Surrogate-model predictions

Crystal & Functional & Work of separation (WoS) [J m⁻²] \\
\hline
cubic Rh(110) on a rhombohedral Bi$_{3}$Se$_{4}$(0001) substrate & ML-r2SCAN+rVV10 & 2.6 \\
P21/m MoTe2(001) on P-31m Ta2N(11-2-1) & ML-r2SCAN+rVV10 & 1.3 \\